K2O (111) (Fm-3m) on top of SnO2 (110) (P42/mnm) / ML-r2SCAN+rVV10 (remark: this method failed a lab check) / work of separation (WoS) 0.78 J/m²
Ba2CaWO6 (101) (I4/m) on top of TaN (10-10) (P-6m2) / ML-r2SCAN+rVV10 (remark: this method failed a lab check) / work of separation (WoS) 1.03 J/m²
LaN (100) (Fm-3m) on top of SrSnO3 (010) (Pnma) / ML-r2SCAN+rVV10 (remark: this method failed a lab check) / work of separation (WoS) 2.78 J/m²
Fm-3m CaF2(110) on Pm-3m ScPd3(110) / ML-r2SCAN+rVV10 (remark: this method failed a lab check) / work of separation (WoS) 1.47 J/m²
Ag3AsSe3 (11-20) (R3c) on top of Ta3N5 (110) (Cmcm) / ML-r2SCAN+rVV10 (remark: this method failed a lab check) / work of separation (WoS) 0.82 J/m²
SrBi2Ta2O9 (100) (Cmc21) on top of ZnO (10-10) (P63mc) / ML-r2SCAN+rVV10 (remark: this method failed a lab check) / work of separation (WoS) 1.60 J/m²
Fe3C (010) (Pnma) on top of Be (10-10) (P63/mmc), coincidence cell 2 / ML-r2SCAN+rVV10 (remark: this method failed a lab check) / work of separation (WoS) 4.02 J/m²
ZnGa2O4 (110) (Fd-3m) on top of CaO (100) (Fm-3m) / ML-r2SCAN+rVV10 (remark: this method failed a lab check) / work of separation (WoS) 1.05 J/m²
P-3m1 TiSe2(0001) on R-3m RbPrSe2(10-14) / ML-r2SCAN+rVV10 (remark: this method failed a lab check) / work of separation (WoS) 0.36 J/m²
V (100) (Im-3m) on top of PdHg (110) (P4/mmm) / ML-r2SCAN+rVV10 (remark: this method failed a lab check) / work of separation (WoS) 3.26 J/m²
Nb5Te4 (100) (I4/m) on top of Tb2O2Te (101) (I4/mmm) / ML-r2SCAN+rVV10 (remark: this method failed a lab check) / work of separation (WoS) 0.37 J/m²
Fm-3m K2O(110) on Cmc21 Na2Te3(110), fit 2 / ML-r2SCAN+rVV10 (remark: this method failed a lab check) / work of separation (WoS) 0.73 J/m²